Surrogate-model predictions

Crystal, Symmetry, System, Functional, Result
cubic GaP, -, Sn–Na complex (Sn(Ga)–Na(Ga)), ML-predicted HSE06 hybrid DFT, "pairing energy (Na(Ga)′ + Sn(Ga)• ⇌ (Na(Ga)-Sn(Ga))×, positive if bound) 0.46 eV"
Si-I, -, Mn–Zn complex (Mnᵢ–Zn(Si)), surrogate HSE06 hybrid DFT, "pairing energy (Zn(Si)′ + Mnᵢ• ⇌ (Zn(Si)-Mnᵢ)×, positive if bound) 2.01 eV"
α-quartz SiO₂, P3₂21, Sc–Ge complex (Sc(Si)–Ge(Si)), surrogate HSE06 hybrid DFT, "pairing energy (Fermi level in the middle of the gap, positive if bound) -0.02 eV"
zincblende GaAs, -, Cr–Si complex (Crᵢ–Si(As)), estimated HSE06 hybrid DFT, "pairing energy (Si(As)′ + Crᵢ•• ⇌ (Si(As)-Crᵢ)•, positive if bound) 0.94 eV"
beta-Ga₂O₃, -, Ni–C complex (Niᵢ–C(Ga)), surrogate HSE06 hybrid DFT, "pairing energy (C(Ga)• + Niᵢ•• ⇌ (C(Ga)-Niᵢ)•••, positive if bound) 0.3 eV"
4H-SiC, -, Fe–Sn complex (Feᵢ–Sn(C)), ML-HSE06 hybrid DFT, "pairing energy (Fermi level at the valence band maximum, positive if bound) -0.15 eV"
rutile O₂Sn, P4₂/mnm, hydrogen interstitial adjacent to a substitutional rhenium impurity at the tin site, surrogate HSE06 hybrid DFT, "pairing energy (Fermi level at the conduction band minimum, positive if bound) -0.21 eV"
α-GaN, -, Cu–C complex (Cuᵢ–C(N)), ML-estimated HSE06 hybrid DFT, "pairing energy (neutral pair from neutral constituents, positive if bound) 3.46 eV"
w-AlN, -, C–La complex (Cᵢ–La(Al)), ML-HSE06 hybrid DFT, "pairing energy (Fermi level at the conduction band minimum, positive if bound) 0.72 eV"
monoclinic HfO₂, -, Na–Li complex (Naᵢ–Li(Hf)), ML-HSE06 hybrid DFT, "pairing energy (Li(Hf)× + Naᵢ• ⇌ (Li(Hf)-Naᵢ)•, positive if bound) 1 eV"
zincblende AlAs, F4̄3m, Ca–C complex (Ca(Al)–C(As)), ML-predicted HSE06 hybrid DFT, "pairing energy (C(As)′ + Ca(Al)× ⇌ (C(As)-Ca(Al))′, positive if bound) 0.42 eV"
wurtzite ZnO, P63mc, Hf on Zn's site next to Si on Zn's site, ML-estimated HSE06 hybrid DFT, "pairing energy (Hf(Zn)•• + Si(Zn)•• + e⁻ ⇌ (Hf(Zn)-Si(Zn))•••, positive if bound) -1.28 eV"
hexagonal La2O3, P-3m1, Be on La's site next to a vacancy of La, surrogate HSE06 hybrid DFT, "pairing energy (Be(La)′ + v(La)′′′ ⇌ (Be(La)-v(La))′′′′, positive if bound) -0.06 eV"
B1 MgO, -, Sc–Hf complex (Sc(Mg)–Hf(Mg)), estimated HSE06 hybrid DFT, "pairing energy (Hf(Mg)× + Sc(Mg)× + e⁻ ⇌ (Hf(Mg)-Sc(Mg))′, positive if bound) 0.75 eV"
2H-WSe₂, -, Sn–C complex (Sn(W)–C(W)), ML-HSE06 hybrid DFT, "pairing energy (Fermi level at the valence band maximum, positive if bound) 0.47 eV"
cubic BAs, F4̄3m, Mg–F complex (Mg(B)–F(As)), ML-predicted HSE06 hybrid DFT, "pairing energy (neutral pair from neutral constituents, positive if bound) 3.34 eV"